Neural-network predictions for possibly hypothetical materials.

Q: What does ML-r²SCAN+D4 give for MgTa2O6 (#162)?
A: The compression modulus is 144 GPa.

Task: estimate the ML-r²SCAN result for Hf2Al2InAu8 (#11).
Answer: compression modulus 133 GPa

Q: What does ML-r²SCAN give for LaRu2P2 (#139)?
A: The compression modulus is 121 GPa.

Task: estimate the ML-r²SCAN result for HfO3 (#221).
Answer: compression modulus 206 GPa

Q: What does ML-r²SCAN+U give for CaCuPt2O6 (#2)?
A: The compression modulus is 135 GPa.

Q: What does ML-r²SCAN+rVV10 give for LaSe2N (#11)?
A: The compression modulus is 44.1 GPa.

Q: What does ML-r²SCAN give for MgCuAl2Cr2O8 (#44)?
A: The compression modulus is 196 GPa.

Task: estimate the ML-r²SCAN result for CeAgAsO (R-3m).
Answer: compression modulus 100 GPa

Task: estimate the ML-r²SCAN result for SrAl2ZrO6 (C2/c).
Answer: compression modulus 113 GPa

Q: What does ML-r²SCAN give for Y4Ho6In5Se5 (#65)?
A: The compression modulus is 71 GPa.

Task: estimate the ML-r²SCAN result for AlPt2S6 (#38).
Answer: compression modulus 34.6 GPa

Q: What does ML-r²SCAN give for TiCoPdCu (#99)?
A: The compression modulus is 171 GPa.

Task: estimate the ML-r²SCAN result for Tl3InSe3 (P-1).
Answer: compression modulus 16.6 GPa

Task: estimate the ML-r²SCAN result for Zn7Ga3N2 (#65).
Answer: compression modulus 96 GPa

Q: What does ML-GGA-PBEsol give for CaVB4 (#191)?
A: The compression modulus is 191 GPa.

Q: What does ML-r²SCAN+rVV10 give for KNa2Si2PS7 (#15)?
A: The compression modulus is 21.8 GPa.

Task: estimate the ML-r²SCAN result for Mg4GeN4 (#82).
Answer: compression modulus 134 GPa

Task: estimate the ML-r²SCAN result for Ni5SnB (Cc).
Answer: compression modulus 193 GPa

Q: What does ML-r²SCAN give for SnPb (P63/mmc)?
A: The compression modulus is 45.8 GPa.

Task: estimate the ML-r²SCAN+rVV10 result for Sn6P2Pt3Te (#12).
Answer: compression modulus 92 GPa

Task: estimate the ML-r²SCAN result for Fe2PdAuAl2 (#75).
Answer: compression modulus 152 GPa

Q: What does ML-r²SCAN give for Cu3PtAl4 (#146)?
A: The compression modulus is 149 GPa.

Task: estimate the ML-r²SCAN result for PdIn8Sn2 (#12).
Answer: compression modulus 48.1 GPa

Task: estimate the ML-r²SCAN result for Ca2Ag3Bi (R-3m).
Answer: compression modulus 56 GPa

Task: estimate the ML-r²SCAN result for WAu63 (#225).
Answer: compression modulus 155 GPa

Task: estimate the ML-r²SCAN+U result for AsCr2VO6 (#1).
Answer: compression modulus 207 GPa

Task: estimate the ML-r²SCAN+rVV10 result for Rb2Y6TeSeS2 (R-3m).
Answer: compression modulus 38.4 GPa

Task: estimate the ML-r²SCAN result for Ca24TiTl7Re8 (#44).
Answer: compression modulus 38.5 GPa

Q: What does ML-r²SCAN+rVV10 give for LiIn2Ga2As3Se2 (#119)?
A: The compression modulus is 53 GPa.

Q: What does ML-r²SCAN give for La2Ni4Ge3As (#99)?
A: The compression modulus is 112 GPa.

Task: estimate the ML-r²SCAN+rVV10 result for Na2H3IO6 (R3).
Answer: compression modulus 44.5 GPa

Task: estimate the ML-r²SCAN+rVV10 result for CaZnNI (#61).
Answer: compression modulus 45.5 GPa